# Machine-learning estimates for materials that may not exist (not simulated directly)

cubic Rh₃Ag₄ in No. 198 / ML-r2SCAN / longitudinal wave velocity 4.46 km s⁻¹